crystal  symmetry  system  method  remark  result
interface of Sr0.5Pb0.5SnO3 with Ca0.5Pb0.5SnO3 (substrate: KNbO3(001))  -  -  an ML model of a dielectric-dependent hybrid with spin–orbit coupling  this method failed a lab check  electron barrier from the first layer into the second 0.2 eV
Cs2Cu2CdBr6  R3m  (11-20) surface  ML-RPBE  -  adsorption energy of C by RPBE 4.8 eV
intermetallic Mg2AgNi6  #12  -  ML-r2SCAN meta-GGA  -  energy of formation 0.0 eV per atom
amorphous Al47Si38Lu15 oxide  -  -  ML-r2SCAN meta-GGA  a learned potential made the glass  static dielectric constant 7.2
Sr2NF (strontium nitride fluoride)  #166  (10-17) slab, from the bulk band edges  ML-HSE06 hybrid DFT  -  ionization potential 2.7 eV
yttrium aluminum sulfide YAlS3  #15  -  ML-r²SCAN+rVV10  -  energy of formation -1.8 eV per atom
silicon-carbon-hydrogen glass (15 at.% Si, 47 at.% C and 38 at.% H, density 1.984 g/cm³)  -  -  ML-r²SCAN+rVV10  a learned potential made the glass  formation energy 0.2 eV/atom
zinc(0001) bonded to yttrium disilicate (111)  -  -  ML-r²SCAN+rVV10  this method failed a lab check  work of separation 0.6 J/m²
a-Lu0.7Si0.3O1.65 deposited on SiGe3  -  -  ML-r²SCAN with hybrid band edges  a learned potential made the glass; this method failed a lab check  electron barrier 2.8 eV
intermetallic ErV2Ni2Pd  #8  -  ML-r2SCAN meta-GGA  4f levels left out  predicted band gap 0.0 eV
Ba8Ca4Ti3Te2O24  #44  -  ML-HSE06 hybrid DFT  -  energy of formation -2.7 eV per atom
lithium tin iodide LiSnI3  #161  -  ML-r²SCAN+rVV10  -  hole mass 0.9 m_e
hexagonal PtSn(10-10)/cubic thorium dioxide (110) stack  -  -  ML-r²SCAN+rVV10 with HSE06 band edges  this method failed a lab check  electron barrier 2.6 eV
aluminum platinum gallium germanide Al3PtGaGe3  #6  (001) slab  ML-RPBE  -  adsorption energy of C by RPBE 3.4 eV
TiN(001) on BN(0001) (layered boron nitride structure)  -  -  ML-r²SCAN+rVV10  this method failed a lab check  work of separation 0.4 J/m²
ruthenium aluminide (110) bonded to aluminum phosphate (10−12)  -  -  ML-r²SCAN+rVV10  this method failed a lab check  work of separation 0.8 J/m²